As discussed, the ML-estimated direct band gap of Nd4Al6Se6S9 is 2.37 eV.